Estimated by a model fitted to DFT

zinc(II) selenide, migration of the S_{Se}–V_{Se} pair, -2 charge state | ML-estimated HSE | migration barrier 2.55 eV
ZrSiO4 (space group I41/amd), C migration by the interstitial mechanism, zircon-type, charge -2 | estimated r²SCAN | migration barrier 1.28 eV
BeO (space group P63mc), Sb migration by the interstitial mechanism, wurtzite, charge +3 | ML-predicted r²SCAN | migration barrier 2.45 eV
hcp titanium (space group P6_3/mmc), migration of the B_{Ti}–V_{Ti} pair | ML-estimated r²SCAN | migration barrier 1.1 eV
hexagonal boron nitride (space group P6_3/mmc), Lu interstitial migration, +3 charge state | ML-estimated r²SCAN | migration barrier 0.79 eV
4H-silicon carbide (space group P6_3mc), migration of the Ru_{C}–V_{C} pair, +2 charge state | ML-estimated r²SCAN | migration barrier 4.58 eV
aluminum arsenide, N interstitial migration, +1 charge state | surrogate HSE | migration barrier 1.63 eV
GaAs (space group F-43m), Sc migration by the interstitial mechanism, zinc-blende, charge +1 | ML-predicted r²SCAN | migration barrier 1.34 eV
rhombohedral yttrium oxyfluoride (space group R-3m), Fe interstitial migration, +3 charge state | estimated HSE | migration barrier 2.25 eV
rhombohedral lithium tantalate (space group R3c), Ge interstitial migration, -2 charge state | ML-HSE | migration barrier 0.95 eV
gallium(III) nitride, migration of the Ni_{Ga}–V_{Ga} pair, -3 charge state | ML-estimated HSE | migration barrier 2.08 eV
nickel, migration of the Fe_{Ni}–V_{Ni} pair | ML-r²SCAN | migration barrier 1.19 eV